Values estimated by a neural network for known or invented materials

formula & space group & theory & result \\
\hline
Ag2Se2S & C2/m & ML-r2SCAN+rVV10 & centroid of the phonon DOS 128 cm-1 \\
CsLi7Mn4F24 & P-3m1 & ML-hybrid DFT (HSE06) & estimated lowest direct bandgap 4.98 eV \\